ML estimates for materials that may not exist (not simulated directly).

According to ML-DFT-r2SCAN, tetragonal V3Fe6Ir18PdW8 in P4/mmm, No. 123 has a width of hyperbolic range of 0.00 eV. According to ML-DFT-r2SCAN, orthorhombic Sr2CaS2 in Immm, No. 71 has a width of hyperbolic range of 0.22 eV. According to ML-DFT-r2SCAN, Mn2TiGa in P4/mmm has a width of hyperbolic range of 0.00 eV. According to ML-DFT-r2SCAN, CoInZn2 in Cmcm has a width of hyperbolic range of 0.00 eV. At the ML-DFT-r2SCAN level, monoclinic Sr2Au3Ga4Bi in Cc, No. 9 shows a width of hyperbolic range of 0.00 eV. According to ML-DFT-r2SCAN, orthorhombic CaY2Pd3In3 in Amm2, No. 38 has a width of hyperbolic range of 0.00 eV. At the ML-DFT-r2SCAN level, Ca10Mg6Ga15Ag4 in P63/mmc shows a width of hyperbolic range of 0.00 eV. According to ML-DFT-r2SCAN, rhombohedral Sc5Fe5Cu2Pd3 in R-3m, No. 166 has a width of hyperbolic range of 0.00 eV. At the ML-DFT-r2SCAN level, tetragonal Sc3RuRh4 in P4/mmm, No. 123 shows a width of hyperbolic range of 0.00 eV. According to ML-r2SCAN+rVV10, monoclinic Ca2La2MgCdP2 in C2/m, No. 12 has a width of hyperbolic range of 0.00 eV. According to ML-DFT-r2SCAN, BaCa2Mg2Ga2 in R-3m has a width of hyperbolic range of 0.00 eV. At the ML-DFT-r2SCAN level, orthorhombic Co2Al5 in Cccm, No. 66 shows a width of hyperbolic range of 0.00 eV. At the ML-DFT-r2SCAN level, monoclinic Sc6As2P3Bi in C2/m, No. 12 shows a width of hyperbolic range of 0.00 eV. According to ML-DFT-r2SCAN, monoclinic AmNiSb2 in C2/m, No. 12 has a width of hyperbolic range of 0.00 eV. At the ML-DFT-r2SCAN level, rhombohedral Hf2Sc3Co in R-3m, No. 166 shows a width of hyperbolic range of 0.00 eV. According to ML-DFT-r2SCAN, hexagonal InGe3N3 in P6_3/m, No. 176 has a width of hyperbolic range of 0.38 eV.